Within ML-r2SCAN, Cd2LaAsSe2(010) (Pmn2_1, no. 31) is found to have a surface formation energy of 0.37 J m-2.

Within ML-PBEsol, Au3Ni5 (Cmmm, no. 65) is found to have a ρ(300 K) of 5.9 micro-ohm cm.

amorphous La63Si37 oxide was studied in ML-r²SCAN+rVV10 (remark: a learned potential made the glass), where its formation energy relative to the pure elements equals -3.53 eV per atom.

Y3Ga2Cu2SiS10 (C2, no. 5) was studied in ML-r2SCAN (remark: without LO-TO splitting), where its top zone-centre optical mode equals 508 1/cm.

amorphous Zn0.72Ge0.19La0.09O1.235 was studied in ML-r²SCAN+rVV10 (remark: a learned potential made the glass), where its Young's modulus equals 85 GPa.

Within ML-r²SCAN+U, Li2Sn2F7 (P-1, no. 2) is found to have a shear modulus of 14.0 GPa.

Within ML-r2SCAN, amorphous Fe0.75Co0.14B0.06P0.05 (remark: a learned potential made the glass) is found to have a formation energy relative to the pure elements of 0.03 eV per atom.

Within ML-r2SCAN, K2NaSbF6 (Fm-3m, no. 225) is found to have a shear modulus of 19.4 GPa.

tellurium trioxide (P-3m1, no. 164) was studied in ML-r2SCAN, where its shear modulus equals 68 GPa.

the TaC (001)–Ag (111) interface was studied in ML-r²SCAN+rVV10 (remark: this method failed a lab check), where its ideal work of separation equals 1.69 J m-2.

Within ML-r2SCAN, one iridium and one gallium atom with their lattice sites swapped in IrGa2 (Fm-3m, no. 225) (charge: 0) is found to have a formation energy of a pair of neighbouring anti-site defects of 1.88 eV.

Within ML-r²SCAN+rVV10, Im-3m Mo (110) covered by Fd-3m LuIr2 (110), coincidence cell 2 (remark: this method failed a lab check) is found to have an ideal work of separation of 4.99 J m-2.